Estimates, from a fitted model

For each compound: ML-estimated volume per atom [Å³/atom]; ML-estimated fusion temperature [kelvin]; ML-estimated highest phonon frequency ω_max [cm⁻¹]; ML-estimated characteristic Debye temperature [kelvin]; ML-estimated Hill shear modulus [GPa]
Ca0.3Ge0.7Au5 | 17.65 1043 181 147 21.1
ScAl2.82Si0.18 | 17.20 1588 362 578 66
R3 MnSb3H4S6N | 18.44 692 1444 209 12.7
ZnSO3 | 12.98 878 1060 363 26.2
CuNiP | 11.92 1181 384 323 47.3
KRh2O4 | 12.84 1488 639 333 40.4
LiCs4NaGa2F12 | 17.10 948 578 247 16.3
RbNdS2O8 | 13.91 1152 1216 341 25.7